A fitted model's guesses for real and hypothetical materials (not calculations)

ML-r2SCAN run on amorphous 58.7Ta2O5·30.2GeO2·11.1WO3 (remark: a learned potential made the glass) finished: total dielectric constant (electronic + ionic) = 15.3
ML-r2SCAN run on a-Ga23Sb30Te23Se24 (remark: a learned potential made the glass) finished: total dielectric constant (electronic + ionic) = 25.1
ML-r2SCAN run on amorphous 82Ta2O5·18Li2O (remark: a learned potential made the glass) finished: total dielectric constant (electronic + ionic) = 18.5
ML-r2SCAN run on Si0.63Hf0.24Y0.13OxNy glass (N/(N+O) = 0.14) (remark: a learned potential made the glass) finished: total dielectric constant (electronic + ionic) = 9.0
ML-r2SCAN run on amorphous 65.5PbO·13Nb2O5·21.5HfO2 (remark: a learned potential made the glass) finished: total dielectric constant (electronic + ionic) = 22.4
ML-r2SCAN run on amorphous 94.2Ta2O5·5.8HfO2 (remark: a learned potential made the glass) finished: total dielectric constant (electronic + ionic) = 19.3
ML-r2SCAN run on amorphous 67.5ZrO2·32.5Ta2O5 (remark: a learned potential made the glass) finished: total dielectric constant (electronic + ionic) = 21.3
ML-r2SCAN run on a-Si0.73Hf0.27O0.528N0.981 (remark: a learned potential made the glass) finished: total dielectric constant (electronic + ionic) = 10.8